AlGa7B24Ir32 (Immm)
functional: ML-DFT (r2SCAN)
E_f: -0.30 eV per atom

Cu₄Ge₂Zr (P4₂/mnm, #136)
functional: ML-DFT (r2SCAN)
E_f: -0.27 eV per atom